Properties predicted by machine learning.

Formula; Space group; Case; Functional; Result
Sc3Mn6FeTc3O19; P21/c; -; ML-r2SCAN+U; max. atomic-sphere spin moment ms 4.18 μB
Cu2RbPtSe4; I-4, No. 82; -; ML-DFT-r2SCAN; elastic stiffness constant C12 36 GPa
MoSeCl; F-43m, No. 216; -; ML-DFT-r2SCAN; density of states effective mass for electrons 1.58 m0
Ca8Cu8Sn7Ge; P4mm; -; ML-DFT-r2SCAN; minimum plasma frequency 2.80 eV
CaSb4S7; Pmn21, No. 31; -; ML-r2SCAN with spin–orbit coupling; SOC-induced valence-band spin splitting 2.32 meV
CaMg4V3O12; Cc, No. 9; -; ML-r2SCAN+U; estimated band gap volume deformation potential 0.67 eV
BaY2O4; P21/m; at 300 K; ML-r2SCAN+U; phonon thermal conductivity (κph) 5.5 W/mK
Mn8CoRhPt6; Ama2, No. 40; -; ML-DFT-r2SCAN; FM stabilisation energy against the most favourable competing order -162 meV per magnetic atom